formula & symmetry & functional & sunlight absorbed by an opaque piece [%] \\
\hline
Y$_2$ZnSi (yttrium zinc silicide) & Fm-3m, #225 & ML-DFT (r2SCAN) & 46.8 \\
RhBi$_{18}$Co$_2$Zn$_2$Mg & Cm, #8 & ML-DFT (r2SCAN) & 34.6 \\